LaInO (P4/nmm), neutral La vacancy, La-rich / ML-r2SCAN / formation energy 5.0 eV
Sr2Pd3GaSn4 (P-4m2) / ML-r2SCAN / plasma frequency 4.8 eV
amorphous Sn44In24Sb21Si11 oxide / ML-r2SCAN+rVV10 (remark: a learned potential made the glass) / formation energy -1.8 eV/atom
amorphous Ba21B17Te41Se21 / ML-r2SCAN with HSE06's shift (remark: a learned potential made the glass; this method failed a lab check) / estimated Tauc gap 1.6 eV
amorphous ZrCoP (atomic ratio Zr:Co:P = 60:14:26) / ML-r2SCAN (remark: a learned potential made the glass) / density 6.4 g/cm³
amorphous Te20.6Lu5.4Zr5.4Ta2.4O66.2 / ML-r2SCAN (remark: a learned potential made the glass) / static dielectric constant 18
β-Al1.5In0.5O3–β-Al1.5Ga0.5O3 heterointerface on a (010) β-Ga2O3 substrate / an ML model of a dielectric-dependent hybrid + spin-orbit coupling (remark: this method failed a lab check) / hole barrier from the first layer into the second -0.1 eV
MgSe(100) covered by BaS(100) / ML-r2SCAN+rVV10 (remark: this method failed a lab check) / work of separation 0.5 J/m²
Rh(001)/CaZrO3(001) (orthorhombic perovskite type) stack / ML-r2SCAN+rVV10 with HSE06 band edges / electron barrier 2.3 eV
HfNa2P2 (P-3m1), P vacancy, Δμ at the growth limit of lowest defect ΔHf / ML-r2SCAN+rVV10 with HSE06 band edges (remark: further charges may be stable) / formation energy with Fermi level in mid gap 0.3 eV
Cu(111) covered by SnO2(100) / ML-r2SCAN+rVV10 (remark: this method failed a lab check) / work of separation 1.7 J/m²
ZnK3SiAs8(110) slab (Pbcn), from the bulk band edges / ML-r2SCAN+rVV10 / ionization energy 3.8 eV